Compound; Space group; Method; Remark; Result
ErSeO3Cl; Pnma; ML-r2SCAN; 4f levels left out; predicted energy band gap 5.1 eV
AgV2Te2I2; P4/mmm; ML-r2SCAN+rVV10; -; B_0 34 GPa
Ge0.71875Si0.28125/Ge0.28125Si0.71875 heterojunction, strained to GaP0.9375Sb0.0625 (001); -; ML-HSE06+SOC; this method failed a lab check; band offset VBM(Si0.28125Ge0.71875) − VBM(Si0.71875Ge0.28125) 0.5 eV
RhFeO3; P63/mmc; ML-r2SCAN+U; -; predicted energy band gap 1.0 eV